Machine-learning estimates, not calculations

When YPt$_{2}$(100) (Fd$\bar{3}$m) on CoGe(110) (C2/m) is calculated with surrogate r2SCAN+rVV10, the W$_{sep}$ is 2.86 J m⁻².
When PrPt$_{2}$(111) (Fd$\bar{3}$m) on Si(100) (Fd$\bar{3}$m) is calculated with surrogate r2SCAN+rVV10 (remark: this method failed a lab check: work of separation), the W$_{sep}$ is 3.26 J m⁻².
We ran surrogate r2SCAN+rVV10 on HoTe(100) (Fm$\bar{3}$m) on Mg$_{2}$Si(110) (Fm$\bar{3}$m) (remark: this method failed a lab check: work of separation) and found that its W$_{sep}$ is 1.18 J m⁻².
When BaNb$_{4}$O$_{6}$(100) (P4/mmm) on Cr$_{3}$C$_{2}$(101) (Pnma) is calculated with surrogate r2SCAN+rVV10, the W$_{sep}$ is 3.56 J m⁻².